Estimates, from a fitted model

For each compound: ML-estimated characteristic Debye temperature [K]; ML-estimated elastic modulus [GPa]; ML-estimated atomic volume [Å³/atom]
Eu3Mn2Ni3: 203 61 20.6
NiAgSn2: 232 94 19.33
LaBi2O: 169 59 26.7
N5GeB2: 555 116 12.43
BaNiSe2: 237 56 24.4
I4/mmm GdTi2Ga4: 348 148 17.86
Nb4AsIr: 346 264 16.77
Im-3m Mo0.93Pt0.07: 406 293 15.45
F-43m YSbS: 290 100 23.8
RuGaNi2: 348 177 12.33
RbMgGaF6: 387 81 13.91
O3Zr5: 439 233 14.81
TbZn4Sn2Ge2P9: 365 104 21.6
Zn2MgP2: 388 104 17.80
CaBe3: 701 123 14.28
CePrGe4: 249 88 22.2